Rough figures, taken from calculations and perturbed at random

crystal	symmetry	system	functional	remark	result
4H-SiC	P63mc, hexagonal	vacancy-hydrogen pair (v_Si–H_i)	approximate HSE06	v_Si–H_i can rearrange into a lower defect; v_Si can rearrange into a lower defect	E_b for v_Si′ + H_i^{•} → (v_Si-H_i)^{×} (> 0 is attractive) 4 eV
polar orthorhombic HfO2	Pca21, orthorhombic	magnesium-silicon pair (Mg_Hf–Si_Hf)	approximate HSE06	some electrons of Mg_Hf–Si_Hf(-4) may be the host's own; Mg_Hf–Si_Hf(-4) may not be converged	E_b for Fermi level at the conduction band minimum (> 0 is attractive) -0.11 eV
m-ZrO2	-	carbon-strontium pair (C_O–Sr_Zr)	approximate HSE06	-	(2-/4-) level's depth below the conduction band minimum 1.49 eV
alpha-quartz SiO2	P3221	C on Si's site next to interstitial Cu	approximate HSE06	C_Si–Cu_i can rearrange into a lower defect	E_b for neutral pair from neutral constituents (> 0 is attractive) 1.9 eV
diamond cubic Si	Fd-3m	Ge on Si's site next to interstitial Fe	approximate HSE06	-	(+/0) level relative to the valence band maximum 0.51 eV
β-Ga2O3	-	vacancy-hydrogen pair (v_O–H_i)	approximate HSE06	-	E_b for v_O^{••} + H_i^{•} → (v_O-H_i)^{•••} (> 0 is attractive) -0.56 eV
hexagonal GaN	-	boron-scandium pair (B_Ga–Sc_Ga)	approximate HSE06	-	E_b for Fermi level at the valence band maximum (> 0 is attractive) 0.2 eV
theta-Al2O3	C2/m, monoclinic	hydrogen-hydrogen pair (H_i–H_i)	approximate HSE06	-	E_b for H_i′ + H_i^{•} → (H_i-H_i)^{×} (> 0 is attractive) 1.5 eV
C	Fd-3m, cubic	tin-tin pair (Sn_C–Sn_C)	approximate HSE06	Sn_C–Sn_C(0) may not be converged; Sn_C–Sn_C(-2) may not be converged	(0/2-) level's depth below the conduction band minimum 0.48 eV